Machine-learning estimates, not calculations

When CuSe2 (010)/AgScO2 (0001) is calculated with estimated r2SCAN+rVV10 (remark: this method failed a lab check: work of separation), the interfacial work of separation is 1.03 J/m2.
We ran estimated r2SCAN+rVV10 on Ca(001) on Hf-ended SrHfO3(010) (orthorhombic perovskite structure) (remark: this method failed a lab check: a work of adhesion's change between two substrates) and found that its interfacial work of separation is 1.08 J/m2.
When NbB (010)/RuAl (100) is calculated with estimated r2SCAN+rVV10, the interfacial work of separation is 5.55 J/m2.
When MoSe2 (0001)/K2PtCl6 (111) is calculated with estimated r2SCAN+rVV10, the interfacial work of separation is 0.26 J/m2.
When CdZnTe2 (100) [zincblende (110)]/Ge (110) is calculated with estimated r2SCAN+rVV10, the interfacial work of separation is 0.97 J/m2.
When Rh (111)/FePd (001) is calculated with estimated r2SCAN+rVV10, the interfacial work of separation is 5.29 J/m2.
When PdCoO2 (01-12)/Tc (0001) is calculated with estimated r2SCAN+rVV10, the interfacial work of separation is 3.22 J/m2.
We ran estimated r2SCAN+rVV10 on Fm-3m BaS(100) on P4/nmm NdOCl(001) and found that its interfacial work of separation is 0.27 J/m2.
When ZrSi (001)/SrMoO4 (112) is calculated with estimated r2SCAN+rVV10 (remark: this method failed a lab check: work of separation), the interfacial work of separation is 1.1 J/m2.
When Au(111) on B-ended MgB2(0001) (aluminium diboride structure) is calculated with estimated r2SCAN+rVV10 (remark: this method has passed no lab check, and failed one on pairs that react), the interfacial work of separation is 2.88 J/m2.
We ran estimated r2SCAN+rVV10 on Ti6Ge5 (010)/VRh3 (110) and found that its interfacial work of separation is 4.91 J/m2.
We ran estimated r2SCAN+rVV10 on Pm (0001)/TaNi2 (110) and found that its interfacial work of separation is 3.4 J/m2.
When PrHg (100)/cubic HfO2 (110) is calculated with estimated r2SCAN+rVV10 (remark: this method failed a lab check: work of separation), the interfacial work of separation is 1.72 J/m2.
We ran estimated r2SCAN+rVV10 on PtGe2 (101)/CaS (100) (remark: this method failed a lab check: work of separation) and found that its interfacial work of separation is 0.74 J/m2.
We ran estimated r2SCAN+rVV10 on Cmcm TiSi2(010) on Im-3m V(110) and found that its interfacial work of separation is 5.1 J/m2.
When NdSe (100)/BeO (10-10) is calculated with estimated r2SCAN+rVV10 (remark: this method failed a lab check: work of separation), the interfacial work of separation is 1.19 J/m2.
We ran estimated r2SCAN+rVV10 on P41212 Ti5Si4(001) on P6/mmm YB2(10-11) and found that its interfacial work of separation is 3.86 J/m2.
We ran estimated r2SCAN+rVV10 on Ca (111) on top of Ti-ended TiB2 (0001) (aluminium diboride type) (remark: this method has passed no lab check, and failed one on pairs that react) and found that its interfacial work of separation is 2.21 J/m2.
When AgInS2 (101)/TiNiSn (110) is calculated with estimated r2SCAN+rVV10, the interfacial work of separation is 1.94 J/m2.
When LaRh (010)/Cr5B3 (112) is calculated with estimated r2SCAN+rVV10, the interfacial work of separation is 2.74 J/m2.
We ran estimated r2SCAN+rVV10 on MoSi2 (101)/HfGeO4 (112) (remark: this method failed a lab check: work of separation) and found that its interfacial work of separation is 1.92 J/m2.
We ran estimated r2SCAN+rVV10 on Co2MnGa (110)/Cs2PtCl6 (110) (remark: this method failed a lab check: work of separation) and found that its interfacial work of separation is 0.84 J/m2.
We ran estimated r2SCAN+rVV10 on Ca2Ge (011)/BeSe (110) and found that its interfacial work of separation is 0.84 J/m2.
We ran estimated r2SCAN+rVV10 on Au (100)/Pb2ZrTiO6 (100) [perovskite (110)] (remark: this method failed a lab check: work of separation) and found that its interfacial work of separation is 0.94 J/m2.
We ran estimated r2SCAN+rVV10 on Ba2Nb5O9 (001)/Mg3NF3 (100) (remark: this method failed a lab check: work of separation) and found that its interfacial work of separation is 2.59 J/m2.
We ran estimated r2SCAN+rVV10 on Fd-3m TiW(110) [bcc (110)] on Fm-3m Co2MnAl(110) and found that its interfacial work of separation is 4.69 J/m2.
When GdInO3 (10-10)/ZrCoBi (100) is calculated with estimated r2SCAN+rVV10, the interfacial work of separation is 2.01 J/m2.
We ran estimated r2SCAN+rVV10 on Ti(0001) on CaMoO4(112) (scheelite structure) (remark: this method failed a lab check: a work of adhesion's change between two substrates) and found that its interfacial work of separation is 3.21 J/m2.
When Cu3Al (001)/SiGe (110) is calculated with estimated r2SCAN+rVV10 (remark: this method failed a lab check: work of separation), the interfacial work of separation is 2.24 J/m2.
We ran estimated r2SCAN+rVV10 on VIr3 (111)/Y2C (0001) and found that its interfacial work of separation is 3.86 J/m2.
When Ca4As2O (101)/Bi2Te3 (0001) is calculated with estimated r2SCAN+rVV10, the interfacial work of separation is 0.64 J/m2.
When Nd (0001)/Pd2B (010) is calculated with estimated r2SCAN+rVV10, the interfacial work of separation is 3.16 J/m2.